Estimated by a model fitted to DFT

R32 Ni3Se2(10-11) on Pm-3m Ca3SnO(100)
functional: ML-estimated r2SCAN+rVV10
remark: this method failed a lab check: work of separation
work of separation: 1.1 J/m²